Machine-learning estimates, not calculations

crystal, system, method, activation energy for migration [eV]
tetragonal ZrO2, "Si_Zr-V_Zr pair, q = -4", estimated r2SCAN, 3.37